1. In0.5Al0.3125Ga0.1875As/Al0.5Ga0.5As0.25Sb0.75 interface, strained to In0.3Ga0.7As (110): ML-HSE06+SOC (remark: this method failed a lab check) band offset VBM(In0.5Al0.3125Ga0.1875As) − VBM(Al0.5Ga0.5As0.25Sb0.75) -0.69 eV
2. In0.6875Al0.3125As0.8125P0.1875/In0.3125Al0.1875Ga0.5As0.5625P0.4375 on InP(001): ML-HSE06+SOC (remark: this method failed a lab check) band offset VBM(In0.6875Al0.3125As0.8125P0.1875) − VBM(In0.3125Al0.1875Ga0.5As0.5625P0.4375) -0.08 eV
3. InP/AlAsSb (75% Sb) interface, strained to In0.375Al0.625As (001): ML-HSE06+SOC (remark: this method failed a lab check) band offset VBM(InP) − VBM(AlAs0.25Sb0.75) -0.76 eV
4. In0.625Al0.25Ga0.125As/In0.3125Al0.6875As on In0.75Al0.25As(001): ML-HSE06+SOC (remark: this method failed a lab check) band offset VBM(In0.625Al0.25Ga0.125As) − VBM(In0.3125Al0.6875As) 0.10 eV